Approximate values from a learned model for known or invented materials (not first-principles results).

[ML-r2SCAN] Ba2Ca3Cu2Si6O20 (space group P2_1): F_vib including zero-point energy at 50 K = 82 meV/atom
[ML-r2SCAN] Sr3Pd4Pb4 (space group Immm): ε_2 at 633 nm = 11